Approximate values: calculated results with some random noise added.

The approximate r2SCAN data give the solute-vacancy binding energy (positive = attractive) for diffusion of the Mo(Rh)-V(Rh) complex in Rh (Fm-3m, No. 225, fcc) as 0.01 eV.
Checked the approximate r2SCAN solute-vacancy binding energy (positive = attractive) for diffusion of the Pt(Ti)-V(Ti) complex in Ti (P63/mmc, No. 194, hcp) and got 0.18 eV.
At the approximate r2SCAN level, the solute-vacancy binding energy (positive = attractive) for Sn migration by the vacancy mechanism in Ta (Im-3m, bcc, on Ta's site, paired with a vacancy of Ta) is 0.34 eV.
For diffusion of the In(Ni)-V(Ni) complex in Ni (Fm-3m, No. 225, fcc), the solute-vacancy binding energy (positive = attractive) expected from approximate r2SCAN is 0.41 eV.
The table lists the approximate r2SCAN solute-vacancy binding energy (positive = attractive) for diffusion of the Pt(Ti)-V(Ti) complex in Ti (P63/mmc, No. 194, hcp) as about 0.18 eV.
